The reference value for the ML-estimated energy gap of Hg2.4Cu0.6AsS4Br is 0.13 electron-volts. The reference value for the ML-estimated energy gap of HTcO4 is 3.00 electron-volts. The reference value for the ML-estimated energy gap of Zr0.4Ti0.6Se2 is 0.14 electron-volts. The reference value for the ML-estimated energy gap of BiSCl0.99I0.01 [Pnma, #62] is 1.86 electron-volts. The reference value for the ML-estimated energy gap of BaAg2SiS4 is 2.79 electron-volts. The reference value for the ML-estimated energy gap of BaCrS3 is 1.06 electron-volts. The reference value for the ML-estimated energy gap of Na2Ge2HgO6 is 3.20 electron-volts. The reference value for the ML-estimated energy gap of Ag2SrGeTe4 is 0.82 electron-volts. The reference value for the ML-estimated energy gap of FeN2Sn0.2Si1.8S2 is 2.09 electron-volts. The reference value for the ML-estimated energy gap of Cs2Zn(SiSe3)2 is 2.92 electron-volts. The reference value for the ML-estimated energy gap of Cu0.45La0.05GePb1.75S4 is 1.71 electron-volts. The reference value for the ML-estimated energy gap of AlSiAgS4 is 3.64 electron-volts.